Surrogate-model predictions

HfO2 [Pca21], interstitial Li next to interstitial N by surrogate HSE06 (remark: shallow levels aren't counted) -> (2+/0) level relative to the valence band maximum 2.36 eV
α-Al2O3 [R-3c], Sc on Al's site next to Ti on Al's site by ML-HSE06 (remark: shallow levels aren't counted) -> (1+/0) level relative to the valence band maximum 4.07 eV